# ML estimates for known or invented materials

Ca3Cu8SiAs6Pd6 (space group I4/mmm) was studied in ML-r2SCAN, where its plasma frequency equals 3.82 eV.
Mg2Zr3Au2 (space group Cmmm, orthorhombic) was studied in ML-r2SCAN, where its plasma frequency equals 3.70 eV.
Ba2Mg2Ti2Ir2Pd3Rh (space group F-43m, cubic) was studied in ML-r2SCAN, where its plasma frequency equals 2.98 eV.
Within ML-r2SCAN, Ti6WGa5 (space group C2/m, monoclinic) is found to have a plasma frequency of 2.36 eV.
Within ML-r2SCAN, PdIrO4 (space group Cmmm, orthorhombic) is found to have a plasma frequency of 2.28 eV.
Sc3Mn2Si7 (space group R-3m, rhombohedral) was studied in ML-r2SCAN, where its plasma frequency equals 2.21 eV.
Within ML-r2SCAN, Ca2SrRu (space group Pnma, orthorhombic) is found to have a plasma frequency of 1.91 eV.
Within ML-r2SCAN, Sr4Al3Ag2Sn2 (space group Immm, orthorhombic) is found to have a plasma frequency of 2.68 eV.
Within ML-r2SCAN, Zr6SnSi2 (space group Pnnm, orthorhombic) is found to have a plasma frequency of 2.24 eV.
Within ML-r2SCAN, Ca2PdAu3Ge4 (space group P-4m2, tetragonal) is found to have a plasma frequency of 5.18 eV.
YbRu2Ir2Sb12 (space group C2/m, monoclinic) was studied in ML-r2SCAN, where its plasma frequency equals 1.52 eV.
Nb4CoRu5 (space group C2/m, monoclinic) was studied in ML-r2SCAN, where its plasma frequency equals 2.89 eV.
Within ML-r2SCAN+rVV10, Y2AlSb (space group Cmcm, orthorhombic) is found to have a plasma frequency of 2.40 eV.
Within ML-r2SCAN, YHf3Ti2Al8Ir2 (space group C2/m, monoclinic) is found to have a plasma frequency of 2.61 eV.
Mg3IrPt4 (space group I4/mmm, tetragonal) was studied in ML-r2SCAN, where its plasma frequency equals 4.22 eV.
Within ML-r2SCAN, Sc4ORh2Ga (space group R-3m, rhombohedral) is found to have a plasma frequency of 3.83 eV.
Within ML-r2SCAN, ordered Pd3Si0.25Ge0.75 (space group P4/mmm, tetragonal) is found to have a plasma frequency of 2.34 eV.
Within ML-r2SCAN, Sc3ThS2 (space group P-6m2, hexagonal) is found to have an intraband plasma energy at the r2SCAN level of 2.56 eV.
Sc2Co2In (space group Cmmm, orthorhombic) was studied in ML-r2SCAN, where its plasma frequency equals 3.53 eV.
Y3Mg6Ti6Pd17 (space group C2/m, monoclinic) was studied in ML-r2SCAN, where its plasma frequency equals 2.50 eV.
Sr2Hf3Ga2Pd15Au8 (space group I4/mmm, tetragonal) was studied in ML-r2SCAN, where its plasma frequency equals 3.33 eV.
Ti2Ru8AlSi5 (space group P4/mmm) was studied in ML-r2SCAN, where its plasma frequency equals 3.57 eV.
BrPt3O4 (space group Pm-3n) was studied in ML-r2SCAN, where its plasma frequency equals 3.23 eV.
Within ML-r2SCAN, Sc3Cu2Ga2 (space group Pmc21) is found to have a plasma frequency of 2.80 eV.